* amorphous Si$_{0.39}$B$_{0.34}$Sr$_{0.27}$O$_{1.56}$: ML-r2SCAN+rVV10 (remark: a learned potential made the glass) density (d) 3.0 g/cm³
* amorphous Si68Al19Ca13 oxide: ML-r2SCAN+rVV10 (remark: a learned potential made the glass) density (d) 2.5 g/cm³
* amorphous Hf63Al32Si5 oxide: ML-r2SCAN+rVV10 (remark: a learned potential made the glass) density (d) 7.5 g/cm³
* amorphous Si$_{0.47}$B$_{0.28}$Al$_{0.25}$O$_{1.73}$: ML-r2SCAN+rVV10 (remark: a learned potential made the glass) density (d) 2.2 g/cm³
* amorphous As$_{0.6}$Sb$_{0.27}$Ge$_{0.13}$: ML-r2SCAN+rVV10 (remark: a learned potential made the glass) density (d) 5.4 g/cm³
* amorphous Ge26P25Te29Se20: ML-r2SCAN+rVV10 (remark: a learned potential made the glass) density (d) 4.6 g/cm³
* amorphous silicon titanium boron oxynitride (Si$_{0.63}$Ti$_{0.25}$B$_{0.12}$O$_{1.798}$N$_{0.095}$): ML-r2SCAN+rVV10 (remark: a learned potential made the glass) density (d) 2.5 g/cm³
* amorphous Ge$_{0.51}$S$_{0.26}$Bi$_{0.12}$Sb$_{0.11}$: ML-r2SCAN+rVV10 (remark: a learned potential made the glass) density (d) 5.0 g/cm³